Surrogate-model predictions

Formula & Symmetry & System & Theory & Result \\
\hline
SiC & - & Cl_Si bound to a nearest-neighbour Si vacancy, q = +1, 3C & estimated r2SCAN & hopping barrier for long-range diffusion 5.37 eV \\
rock-salt MgO & - & -2 state of mobile interstitial Ar & surrogate r2SCAN & migration barrier 1.55 eV \\
GaN & P63mc & interstitial silver diffusion, wurtzite, charge +1 & surrogate r2SCAN & kinetic barrier to long-range diffusion 0.79 eV \\
SnO & - & Cr interstitial [+1], tetragonal & ML-r2SCAN & rate-limiting migration barrier 0.64 eV \\
zinc-blende AlAs & - & mobile interstitial S, q = +1 & estimated r2SCAN & kinetic barrier to long-range diffusion 1.32 eV \\
InP & F-43m & interstitial K carrying total charge +1, zinc-blende & ML-predicted r2SCAN & long-range migration barrier 1.16 eV \\
GaP & F-43m & +1 state of mobile interstitial Mn, zinc-blende & estimated r2SCAN & migration barrier 0.54 eV \\
GaAs & - & Cl_As with a neighbouring V_As in charge state +1, zinc-blende & ML-predicted r2SCAN & hopping barrier for long-range diffusion 2.66 eV \\
YOF & R-3m & diffusing C interstitials in the +2 charge state, rhombohedral & ML-HSE06 & activation energy for migration 1.21 eV \\
monoclinic ZrO2 & - & +1 state of mobile interstitial N & estimated r2SCAN & migration barrier 2.23 eV \\
TiO2 & - & vacancy-mediated As_O (V_O partner), q = +1, anatase & estimated HSE06 & kinetic barrier to long-range diffusion 2.24 eV \\
Al2O3 & C2/m & interstitial nitrogen diffusion, θ-phase, charge +3 & ML-predicted r2SCAN & migration barrier 1.21 eV \\
zinc-blende CdTe & - & interstitial Re atom with charge +2 & ML-estimated r2SCAN & migration barrier 0.98 eV \\
AlN & P63mc & Pt migration by the interstitial mechanism, wurtzite, charge +2 & ML-predicted HSE06 & hopping barrier for long-range diffusion 1.85 eV \\
bulk 2H-WS2 & - & interstitial P atom, q = -1 & ML-r2SCAN & diffusion barrier 1 eV \\
bixbyite Y2O3 & - & Cl_i in the +1 charge state & estimated r2SCAN & energy barrier for diffusion (excluding formation) 1.61 eV \\
TiSi2 & Fddd & O_Si-V_Si pair, C54 & surrogate r2SCAN & diffusion barrier 1.2 eV \\
Rh & - & Nb on the Rh site paired with a Rh vacancy, fcc & ML-estimated r2SCAN & kinetic barrier to long-range diffusion 1.78 eV \\
bixbyite Sc2O3 & - & Se(i) carrying total charge +2 & ML-predicted HSE06 & migration barrier 1.75 eV \\
InGaAs2 & - & interstitial Ru [+1], ordered zinc-blende & ML-HSE06 & long-range migration barrier 0.69 eV \\
BeO & - & Nb_Be-V_Be pair with charge -2, wurtzite & ML-estimated r2SCAN & migration barrier 2.48 eV \\
In2O3 & - & diffusing Mo interstitials [+2], bixbyite & ML-r2SCAN & diffusion barrier 1.6 eV \\
La2O3 & P-3m1 & Cu on La moving with a neighbouring V_La carrying total charge -5, hexagonal & ML-predicted r2SCAN & migration barrier 1.31 eV \\
Ir & Fm-3m & vacancy-mediated La diffusion, fcc, on Ir's site, paired with a vacancy of Ir & ML-estimated r2SCAN & hopping barrier for long-range diffusion 2.76 eV \\